# Estimates from a network trained on simulations for materials that may not exist (not calculations)

TlBa2O3F [P4/nmm] by ML-DFT (r2SCAN) => electron effective mass 0.40 electron masses
HfThTi2Cd4O12 [R-3] by ML-DFT (r2SCAN) => electron effective mass 0.52 electron masses
TaVO3F4 [Cc] by ML-DFT (r2SCAN) => electron effective mass 2.75 electron masses
BaSnH6O6 [Pnma] by ML-r2SCAN, without spin-orbit coupling, over all directions => electron effective mass 0.47 electron masses
Sr6Mg2TiGe3O16 [Pc] by ML-DFT (r2SCAN) => electron effective mass 2.28 electron masses
RbLiCeSe3 [C2/c] by ML-r2SCAN+rVV10 => electron effective mass 38 electron masses
TlSrPbF7 [Cmcm] by ML-DFT (r2SCAN) => electron effective mass 1.28 electron masses
BaCeN2 [R-3m] by ML-r2SCAN+rVV10 => electron effective mass 1.28 electron masses
Al4ZnCd2Co2O12 [C2/c] by ML-r2SCAN+U => electron effective mass 4.1 electron masses
Li2(OH)I [P2_1/m] by ML-DFT (r2SCAN) => electron effective mass 0.39 electron masses
Li3SbTe3Se [P-1] by ML-r2SCAN+rVV10 => electron effective mass 0.65 electron masses
Tl2W3Te7I6 [P21] by ML-r2SCAN+rVV10 => electron effective mass 1.39 electron masses
SrTcO4I [C2/m] by ML-r2SCAN+rVV10 => electron effective mass 4.9 electron masses
KYP2O7 [C2/c] by ML-DFT (r2SCAN) => electron effective mass 0.56 electron masses
SrMnMoO5 [P-1] by ML-r2SCAN+U => electron effective mass 4.4 electron masses
K3Al3TiO8 [P21] by ML-r2SCAN+U => electron effective mass 1.38 electron masses
CsBiZn2Cl8 [R-3] by ML-r2SCAN+rVV10 => electron effective mass 2.03 electron masses
C7H10S6O8 [C2/c] by ML-r2SCAN+rVV10 => electron effective mass 7.2 electron masses
Ag2SiSe3 [Cmc21] by ML-DFT (r2SCAN) => electron effective mass 0.158 electron masses
Rb2UWSb2O12 [Pmc21] by ML-DFT (r2SCAN) => electron effective mass 11.8 electron masses
Na5InSe4 [P21/m] by ML-DFT (r2SCAN) => electron effective mass 0.261 electron masses
CaNa2Te2 [P-1] by ML-DFT (r2SCAN) => electron effective mass 0.44 electron masses
S18H15As3O4 [I4_1/a] by ML-r2SCAN+rVV10 => electron effective mass 3.0 electron masses
Sr4Al3CrSiGaO14 [P1] by ML-r2SCAN+U => electron effective mass 13.9 electron masses
Ba3Co2Si2NiTeO14 [P2_1/c] by ML-r2SCAN+U => electron effective mass 22.7 electron masses
SrZn2Ge2O7 [Imm2] by ML-DFT (r2SCAN) => electron effective mass 0.37 electron masses
Cs2NpRe2IBr11 [P-3] by ML-r2SCAN+rVV10 => electron effective mass 20.7 electron masses
C12H12N4 [C2/c] by ML-r2SCAN+rVV10 => electron effective mass 3.0 electron masses
Mg3In4O9 [C2/m] by ML-DFT (r2SCAN) => electron effective mass 0.274 electron masses
Cs2AlReSi2C6N10 [P-1] by ML-r2SCAN+rVV10 => electron effective mass 7.9 electron masses
CsPtO4 [I4_1/a] by ML-DFT (r2SCAN) => electron effective mass 12.6 electron masses
TlU3O9 [Cmmm] by ML-r2SCAN+U => electron effective mass 9.6 electron masses